ML-r2SCAN predicts that BaLaIrH6Cu (space group P2/m) has a cohesive energy of 3.7 eV/atom.

ML-r2SCAN gives Br4F4Sb2Zn (space group Pna2_1, orthorhombic) a vibrational free energy (298 K) of -37 meV/atom.